| crystal | symmetry | system | method | remark | result |
|---|---|---|---|---|---|
| CdTe(001) with an ErAu overlayer | - | - | ML-r2SCAN | - | interface energy E_int -0.3 J/m^2 |
| Ca3Hf6MgGe2O20 | P-1 | - | an ML model of an optimally tuned hybrid with spin-orbit coupling | - | estimated band gap Eg 7.0 eV |
| RbCeHgO3 | C2/m | at 300 K | ML-r2SCAN | - | kL (no isotope scattering) 2.5 W/mK |
| Bi₂Ag₂O₃ | P2, monoclinic | - | ML-r²SCAN+rVV10 | - | estimated band gap Eg 0.0 eV |
| P4S6 | Fd-3m | - | ML-r2SCAN | - | electronic contribution to the dielectric constant from r2SCAN 4.3 |
| Zr₃AgSr₄O₁₂ | Im3̄m, cubic | - | ML-r2SCAN | - | estimated band gap Eg 0.0 eV |
| crystalline WZr on amorphous ZrO2 | - | - | ML-r2SCAN | a learned potential made the glass; this method failed a lab check | effective workfunction Φ_eff 3.6 eV |
| AgLa2Se3F | P21/m | - | ML-r2SCAN | - | formation energy -2.3 eV atom⁻¹ |
| Ga₁₆NiGe₂PtC₂(112̄0) surface | R3m, rhombohedral | - | ML-r2SCAN | - | WF 4.4 eV |
| HfMn₂Ba₃O₉ | P6₃/mmc, hexagonal | - | ML-HSE06 | - | electronic dielectric constant 5.0 |
| SnIn₂AgBa(103) surface | I4mm, tetragonal | - | ML-r2SCAN | - | specific surface energy 0.6 J/m^2 |
| ZnSr₂B₆O₁₂ | R3̄, rhombohedral | - | ML-r2SCAN | - | electronic dielectric constant 2.8 |
| amorphous Si₀.₄₄Ta₀.₃₁Al₀.₁₅Y₀.₁O₁.₄₂₆N₀.₄₀₂ | - | - | ML-HSE06 | a learned potential made the glass | estimated band gap (tail states included) 3.8 eV |
| SrAcGa2 | Fm-3m | - | ML-r2SCAN | - | bulk modulus K 40 GPa |
| Pt(001)/SnO₂(101) (rutile type) | - | - | ML-r²SCAN+rVV10 | this method failed a lab check | separation work 2.0 J/m^2 |
| Ag10P10H23O7F3 | P21/c | - | ML-r²SCAN+rVV10 | - | estimated band gap Eg 2.2 eV |
| CdSe/In0.5625Ga0.4375As on AlAs(001) | - | - | ML-HSE06 + SOC | this method failed a lab check | valence band step from In₀.₅₆₂₅Ga₀.₄₃₇₅As to CdSe -0.8 eV |
| amorphous Ti37As28Sb8Te27 | - | - | ML-r²SCAN+rVV10 | a learned potential made the glass | gravimetric density 5.3 g/cc |
| Ca5Ti2N6 | C2/m | interstitial N | ML-r²SCAN with HSE06 band edges | further charges may be stable | ε(+1/0) − Ev 0.7 eV |
| amorphous Mg41As38La21 oxide | - | - | ML-r²SCAN+rVV10 | a learned potential made the glass | gravimetric density 4.6 g/cc |
| Ge(001) with a PdIn overlayer | - | - | ML-r2SCAN | - | interface energy E_int 0.8 J/m^2 |
| NbCu₃S₄ | P4̄3m, cubic | S vacancy (V(S)) | ML-HSE06 | further charges may be stable | ε(+1/0) − Ev 1.1 eV |
| Ni₆SrSi₄ | P6̄m2, hexagonal | - | ML-r2SCAN | - | formation energy -0.5 eV atom⁻¹ |
| SrAg₅(101̄0) [P6/mmm]/CdUO₄(010) [Cmmm] contact | - | - | ML-r²SCAN+rVV10 with HSE06 band edges | this method failed a lab check | n-type SBH 0.7 eV |